Estimated by a model fitted to DFT

- ThSe₂(001) (Pnma) on top of Rb₂Se₃(110) (Cmc2₁): ML-estimated r2SCAN+rVV10 W_sep 0.81 J m-2
- I4/mmm MoSi2(001) on P63/mmc AuSn(0001): ML-estimated r2SCAN+rVV10 W_sep 2.45 J m-2
- Pd₇Se₂(001) (P2₁/c) on top of BaO₂(001) (I4/mmm): ML-estimated r2SCAN+rVV10 (remark: this method failed a lab check: work of separation) W_sep 0.73 J m-2
- Hf(0001) (P6₃/mmc) on top of YScO₃(001) (Pnma): ML-estimated r2SCAN+rVV10 (remark: this method failed a lab check: work of separation) W_sep 2.49 J m-2
- MnAl(201) (P4/mmm) on top of Co₂Si(001) (Pnma): ML-estimated r2SCAN+rVV10 W_sep 3.76 J m-2
- ScSi(010) (Cmcm) on top of RuSi(110) (P2₁3): ML-estimated r2SCAN+rVV10 (remark: this method failed a lab check: work of separation) W_sep 3.03 J m-2
- MgPd(100) (Pm3̄m) on top of TaIrTe₄(001) (Pmn2₁): ML-estimated r2SCAN+rVV10 W_sep 1.34 J m-2
- P-43m Cu3NbSe4(100) on I41/amd TiO2(112): ML-estimated r2SCAN+rVV10 W_sep 0.5 J m-2
- ZrB₂(101̄1) (P6/mmm) on top of RuAl₂(001) (Fddd): ML-estimated r2SCAN+rVV10 (remark: this method failed a lab check: work of separation) W_sep 3.37 J m-2
- AlB₂(0001) (P6/mmm) on top of CoSi(111) (P2₁3): ML-estimated r2SCAN+rVV10 W_sep 4.18 J m-2
- ZnCr₂O₄(100) (Fd3̄m) on top of SrHfO₃(010) (Pnma): ML-estimated r2SCAN+rVV10 W_sep 2.18 J m-2
- VTc(110) (Pm3̄m) on top of Mo₂C(101) (Pbcn): ML-estimated r2SCAN+rVV10 W_sep 4.81 J m-2
- I4/mcm CoSn2(110) on Fm-3m Li3Sb(111): ML-estimated r2SCAN+rVV10 (remark: this method failed a lab check: work of separation) W_sep 1.07 J m-2
- CuPd(110) on TiAl-ended Ti3AlC(111) (antiperovskite structure): ML-estimated r2SCAN+rVV10 (remark: this method has passed no lab check, and failed one on pairs that react) W_sep 4.4 J m-2
- R-3m PtTe(0001) on I4/mmm Ba2ZnN2(001): ML-estimated r2SCAN+rVV10 (remark: this method failed a lab check: work of separation) W_sep 0.97 J m-2
- Fd-3m Ge(111) on Pm-3m TlBr(110): ML-estimated r2SCAN+rVV10 W_sep 0.68 J m-2